{"formula": "monoclinic Ag2Ni2In3", "sg": "C2/m, monoclinic", "xc": "ML-r2SCAN", "imaginary dielectric function ε2 (interband only) at 3 eV": 14.0}
{"formula": "tetragonal Pt5Ag4Au", "sg": "P4/mmm, tetragonal", "xc": "ML-r2SCAN", "product of electrical resistivity ρ and carrier mean free path λ [×10⁻¹⁶ Ω m²]": 8.5}
{"formula": "PbV2O6", "sg": "C2/c", "xc": "ML-r2SCAN", "conduction-band polaron binding energy [meV]": 263}
{"formula": "Sn5Pt6Ge", "sg": "Immm", "xc": "ML-r2SCAN", "ε1 at 633 nm": -8.3}